ML estimates for known or invented materials (not calculations)

ML-DFT (r2SCAN) predicts that boron-carbon-nitrogen-hydrogen glass (64 at.% B, 6 at.% C, 27 at.% N and 3 at.% H, density 3.013 g/cm³) (remark: a learned potential made the glass) has a static relative permittivity εr of 12.1. ML-DFT (r2SCAN) gives amorphous Si50Zr31Sr11B8 oxynitride with 41% N (remark: a learned potential made the glass) a static relative permittivity εr of 12.3.